Surrogate-model predictions

Within surrogate r2SCAN+rVV10, MgNb2O6 (100) on Ge2ON2 (100) is found to have an interface separation energy of 1.6 J/m². Within surrogate r2SCAN+rVV10, Ta2Ni (101) on Ni3Sn4 (001) is found to have an interface separation energy of 3.5 J/m².